Compound	Symmetry	Case	Functional	Remark	Result
RbNaPdF6	P312	-	ML-r²SCAN+U	-	G-modulus 10.4 GPa
amorphous Sn56Sc44 oxide	-	-	ML-r2SCAN meta-GGA	a learned potential made the glass	DC dielectric constant 16.5
ordered Cs0.8K0.2Br	I4, No. 79	-	ML-r²SCAN+rVV10	-	valence-band hole effective mass 4.3 m_0
Ho6Cr2CdTe7Se6	P-3m1, No. 164	-	ML-r2SCAN meta-GGA	4f levels left out	estimated E_g 0.18 eV
Zr6CoGa2	Pbcm, No. 57	neutral Co vacancy defect, Co-rich limit	ML-r2SCAN meta-GGA	-	formation energy 1.54 eV
CsNaZnH4	P2_1/m, No. 11	-	ML-HSE06 hybrid DFT	-	estimated E_g 4.91 eV
Fe3Hf5NiSi3(010) slab	Pmn2_1, No. 31	-	ML-RPBE	-	RPBE ΔE_ads(*H) -0.84 eV
Mg2GeS4	I-42m, No. 121	-	ML-HSE06 hybrid DFT	-	estimated E_g 4.01 eV